Sc(OH)2Cl (space group P21/m) by ML-r2SCAN+SOC => valence spin splitting coefficient α 0.0000 eV Å